Estimates from a network trained on simulations for real and hypothetical materials (not simulated directly)

glassy Ge-Sn-Ga-W-O (cation ratio Ge:Sn:Ga:W = 43:24:19:14) | ML-r2SCAN+rVV10 (remark: a learned potential made the glass) | Young's modulus 65 GPa
FeGe deposited on Si (111) | ML-DFT (r2SCAN) | interface energy 1.14 J/m2
AgZn2InSe4 (I-42m), (101) surface | ML-r2SCAN+rVV10 | ionization potential 5.78 eV
InSb0.3125P0.6875–CdSe heterointerface on GaSb(001) | ML-HSE06 + SOC (remark: this method failed a lab check) | CBO (CdSe relative to InP0.6875Sb0.3125) -0.09 eV